# Machine-learning estimates for known or invented materials (not simulated directly)

We ran ML-r²SCAN+rVV10 on monoclinic CuSrTe2 (Cc) and found that its formation energy per atom is -0.9 eV atom⁻¹.
We ran ML-HSE06 on P_O in hexagonal indium orthoborate (P6_3/mmc) (remark: further charges may be stable) and found that its acceptor ionization energy (0/-) is 3.1 eV.
When interstitial H in ZrSi2O6 (C2/c) (in the growth that favours it most) is calculated with ML-r²SCAN with HSE06 band edges (remark: further charges may be stable), the ΔHf (EF = E_VBM + Eg/2) is 0.9 eV.
We ran ML-r²SCAN+rVV10 on a trigonal CoNiCu(01-13) slab (P3m1) and found that its E_vac − EF is 5.0 eV.
When a dilute Sb solute in Sn (I41/amd) is calculated with ML-r2SCAN, the E_sol relative to the pure solute element is 0.2 eV.
We ran ML-r²SCANh on monoclinic Sr6VCdBr9O5 (C2/m) and found that its predicted band gap is 2.8 eV.
We ran ML-r2SCAN on cubic AcInNi3 (Pm-3m) and found that its αV/3 at room temperature is 14 ×10⁻⁶ K⁻¹.
When tetragonal BaRhMn2In (I-4m2) is calculated with ML-r2SCAN, the plasma energy is 2.5 eV.